Neural-network predictions for real and hypothetical materials

At the ML-r2SCAN with HSE06 band edges level, a Cu3Se2/Ge(001) Schottky junction (remark: this method failed a lab check) shows a Schottky barrier to the conduction band of 0.5 eV.

At the ML-r2SCAN+rVV10 with HSE06 band edges level, P6_222 CrSi2(10-10)/Fddd SrN6(001) shows a valence band offset Ev(CrSi2) − Ev(SrN6) of 2.9 eV.